Estimated by a model fitted to DFT

ML-predicted r2SCAN+rVV10 predicts that hexagonal Hf(10-11) on a tetragonal PdHg(110) substrate has a work of separation of 3.2 J/m².
ML-predicted r2SCAN+rVV10 predicts that Pnma IrGe(011) on Cmcm SrSn(010) has a work of separation of 1.45 J/m².
ML-predicted r2SCAN+rVV10 predicts that tetragonal Hf₃Ge₂(110) on a bcc Ra(110) substrate has a work of separation of 1.66 J/m².
ML-predicted r2SCAN+rVV10 gives tetragonal PbTiO₃(100) on a PuBr3-type DyCl₃(001) substrate a work of separation of 0.32 J/m².
ML-predicted r2SCAN+rVV10 gives Pnma Ni2Si(100) on P3221 SiO2(10-11) (remark: this method failed a lab check: work of separation) a work of separation of 1.98 J/m².
ML-predicted r2SCAN+rVV10 predicts that Fd-3m LaMg2(111) on Im-3m Mo(100) has a work of separation of 3.05 J/m².
ML-predicted r2SCAN+rVV10 gives hexagonal Pt₂B(0001) on a hexagonal YGa₂(10-11) substrate a work of separation of 3.39 J/m².
ML-predicted r2SCAN+rVV10 gives Pm-3m Pd3Sn(111) on I4/mmm TiGa3(101) a work of separation of 2.89 J/m².
ML-predicted r2SCAN+rVV10 predicts that Im-3m V(110) on Fm-3m CrN(100) (remark: this method failed a lab check: work of separation) has a work of separation of 2.99 J/m².
ML-predicted r2SCAN+rVV10 predicts that orthorhombic Ag₃Sn(100) on a tetragonal Zr₅Te₄(100) substrate has a work of separation of 1.09 J/m².
ML-predicted r2SCAN+rVV10 gives trigonal Se(10-10) on a monoclinic Ga₂Se₃(010) substrate a work of separation of 0.29 J/m².
ML-predicted r2SCAN+rVV10 gives tetragonal SrMoO₄(001) on a cubic SrTiO₃(100) substrate a work of separation of 1.25 J/m².